Rough figures, taken from calculations and perturbed at random

* zinc-blende indium(III) phosphide [F-43m, cubic], diffusion of the Ca_{In}-Va_{In} complex, -4 charge state: approximate hybrid DFT (HSE06) (remark: The guest and the vacancy have formal charges of one sign, so they may repel, and be kept together only by the definition) migration barrier for 3D diffusion 1.65 eV